Estimates for ideal, clean interfaces

At the ML-r²SCAN+rVV10 level, a film of rock-salt InTe(111) on orthorhombic TiGe$_2$(111) shows a W$_{sep}$ of 0.98 J/m².

At the ML-r²SCAN+rVV10 level, Pbcn W2C(010) on Cmcm YSi(111) shows a W$_{sep}$ of 3.52 J/m².

According to ML-r²SCAN+rVV10, a film of tetragonal Pt$_3$Ge(101) on rock-salt TbAs(100) has a W$_{sep}$ of 2.18 J/m².

According to ML-r²SCAN+rVV10, a film of rhombohedral Ti$_2$O$_3$(01$\bar{1}$2) on perovskite NdScO$_3$(100) (remark: this method failed a lab check: work of separation) has a W$_{sep}$ of 1.92 J/m².

According to ML-r²SCAN+rVV10, a film of cubic LuS(100) on orthorhombic antiperovskite Ba$_3$GeO(010) (remark: this method failed a lab check: work of separation) has a W$_{sep}$ of 0.91 J/m².

According to ML-r²SCAN+rVV10, R-3c PrAlO3(0001) on Pnma Sr2Ge(100) has a W$_{sep}$ of 1.14 J/m².

At the ML-r²SCAN+rVV10 level, P63/mmc Zr(0001) on R-3 SbI3(0001) (remark: this method failed a lab check: work of separation) shows a W$_{sep}$ of 1.86 J/m².

According to ML-r²SCAN+rVV10, Pnma NiSi(001) on P-3m1 PtSe2(0001) has a W$_{sep}$ of 1.06 J/m².